1. Ba2BiCoS5 (P-3): ML-r²SCAN+rVV10 (remark: without LO-TO splitting) ω<sub>max</sub>(Γ) 359 cm-1
2. Ca3SiO4I2 (Fdd2): ML-DFT-r2SCAN (remark: without LO-TO splitting) ω<sub>max</sub>(Γ) 941 cm-1
3. Al<sub>3</sub>Mo<sub>3</sub>Ru<sub>10</sub> (Cmmm, no. 65): ML-DFT-r2SCAN (remark: without LO-TO splitting) ω<sub>max</sub>(Γ) 334 cm-1
4. Fr<sub>2</sub>Ag<sub>2</sub>ZrTe<sub>4</sub> (C222, no. 21): ML-r²SCAN+rVV10 (remark: without LO-TO splitting) ω<sub>max</sub>(Γ) 216 cm-1
5. ThMo<sub>2</sub>O<sub>8</sub> (C2/c, no. 15): ML-DFT-r2SCAN (remark: without LO-TO splitting) ω<sub>max</sub>(Γ) 967 cm-1
6. Ca<sub>6</sub>Mn<sub>6</sub>Mo<sub>2</sub>W<sub>2</sub>O<sub>21</sub> (Cm, no. 8): ML-r²SCAN+U (remark: without LO-TO splitting) ω<sub>max</sub>(Γ) 759 cm-1
7. Cr<sub>3</sub>GaAgPt<sub>2</sub>Se<sub>8</sub> (P-3m1, no. 164): ML-r²SCAN+rVV10 (remark: without LO-TO splitting) ω<sub>max</sub>(Γ) 283 cm-1
8. LaMo2Al5 (I-4m2): ML-DFT-r2SCAN (remark: without LO-TO splitting) ω<sub>max</sub>(Γ) 389 cm-1
9. RbNbO2F2 (P21/c): ML-DFT-r2SCAN (remark: without LO-TO splitting) ω<sub>max</sub>(Γ) 902 cm-1
10. K<sub>5</sub>MnZrAuO<sub>5</sub>F<sub>6</sub> (P4/nmm, no. 129): ML-PBEsol+U (remark: without LO-TO splitting) ω<sub>max</sub>(Γ) 769 cm-1
11. RaSc<sub>2</sub>(P<sub>2</sub>O<sub>7</sub>)<sub>2</sub> (P2<sub>1</sub>, no. 4): ML-DFT-r2SCAN (remark: without LO-TO splitting) ω<sub>max</sub>(Γ) 1234 cm-1
12. Ni<sub>8</sub>Rh<sub>15</sub>VO<sub>32</sub> (Cm, no. 8): ML-r²SCAN+U (remark: without LO-TO splitting) ω<sub>max</sub>(Γ) 650 cm-1
13. TlCdF<sub>3</sub> fluoroperovskite (Pm-3m, no. 221): ML-DFT-r2SCAN (remark: without LO-TO splitting) ω<sub>max</sub>(Γ) 369 cm-1
14. H<sub>22</sub>C<sub>14</sub>INO<sub>10</sub> (P1, no. 1): ML-DFT-r2SCAN (remark: without LO-TO splitting) ω<sub>max</sub>(Γ) 3495 cm-1
15. Ba<sub>2</sub>CdS<sub>3</sub> (Pnma, no. 62): ML-r²SCAN+rVV10 (remark: without LO-TO splitting) ω<sub>max</sub>(Γ) 292 cm-1
16. La<sub>2</sub>O<sub>3</sub> (Ia-3, no. 206): ML-r²SCANh (remark: without LO-TO splitting) ω<sub>max</sub>(Γ) 518 cm-1
17. Cr<sub>21</sub>Cu<sub>4</sub>Hg<sub>2</sub>Au<sub>9</sub>O<sub>40</sub> (P-62c, no. 190): ML-r²SCAN+U (remark: without LO-TO splitting) ω<sub>max</sub>(Γ) 738 cm-1
18. Ca<sub>2</sub>Cu<sub>3</sub>SbO<sub>6</sub> (R-3c, no. 167): ML-DFT-r2SCAN (remark: without LO-TO splitting) ω<sub>max</sub>(Γ) 729 cm-1
19. AsTeS<sub>2</sub> (P1, no. 1): ML-r²SCAN+rVV10 (remark: without LO-TO splitting) ω<sub>max</sub>(Γ) 386 cm-1
20. yavapaiite (KFe(SO<sub>4</sub>)<sub>2</sub>): ML-r²SCAN+U (remark: without LO-TO splitting) ω<sub>max</sub>(Γ) 1290 cm-1
21. LuNiGe<sub>2</sub> (Immm, no. 71): ML-DFT-r2SCAN (remark: without LO-TO splitting) ω<sub>max</sub>(Γ) 292 cm-1
22. Sn<sub>3</sub>(PO<sub>4</sub>)P (R-3m, no. 166): ML-DFT-HSE06 (remark: without LO-TO splitting) ω<sub>max</sub>(Γ) 869 cm-1
23. CaGd<sub>2</sub>Te<sub>4</sub> (P2/m, no. 10): ML-r²SCAN+rVV10 (remark: without LO-TO splitting) ω<sub>max</sub>(Γ) 186 cm-1
24. I(PH<sub>3</sub>)<sub>3</sub>F<sub>5</sub> (P2<sub>1</sub>/c, no. 14): ML-r²SCAN+rVV10 (remark: without LO-TO splitting) ω<sub>max</sub>(Γ) 2517 cm-1
25. YNiAs2 (P63/mmc): ML-r²SCAN+rVV10 (remark: without LO-TO splitting) ω<sub>max</sub>(Γ) 266 cm-1
26. FeSnSe<sub>5</sub> (P2<sub>1</sub>/m, no. 11): ML-r²SCAN+rVV10 (remark: without LO-TO splitting) ω<sub>max</sub>(Γ) 278 cm-1
27. AgY(SO<sub>4</sub>)<sub>2</sub> (C2/m, no. 12): ML-DFT-r2SCAN (remark: without LO-TO splitting) ω<sub>max</sub>(Γ) 1251 cm-1
28. SrSnN<sub>2</sub> (R-3m, no. 166): ML-DFT-r2SCAN (remark: without LO-TO splitting) ω<sub>max</sub>(Γ) 553 cm-1
29. Sr<sub>2</sub>GdMoS<sub>6</sub> (C2/m, no. 12): ML-r²SCAN+U (remark: without LO-TO splitting) ω<sub>max</sub>(Γ) 396 cm-1
30. Y2Nb3GaO12 (P2/c): ML-DFT-HSE06 (remark: without LO-TO splitting) ω<sub>max</sub>(Γ) 864 cm-1
31. Y<sub>5</sub>Sb<sub>2</sub>As<sub>3</sub>O<sub>15</sub> (P1, no. 1): ML-r²SCAN+rVV10 (remark: without LO-TO splitting) ω<sub>max</sub>(Γ) 800 cm-1
32. ScCrTaO<sub>6</sub> (P4<sub>2</sub>nm, no. 102): ML-r²SCAN+U (remark: without LO-TO splitting) ω<sub>max</sub>(Γ) 813 cm-1